compound, space group, method, reflectance below the gap
K3HS2O8, P21, ML-HSE06, 0.037
Fe₂Mg₂OTe₃, "P4̄m2, #115", ML-r²SCAN and PBEsol+U, 0.27
AgBa₅Sb₅Si, "Pnma, #62", ML-r2SCAN, 0.29
GaC₄N₂H₄O₃, "P1̄, #2", ML-HSE06, 0.060